1. trigonal CaMg2Sb2 (0001)/orthorhombic Ag2SO4 (111) heterointerface: ML-r2SCAN+rVV10 with HSE06 band edges valence offset (film less substrate) 2.54 eV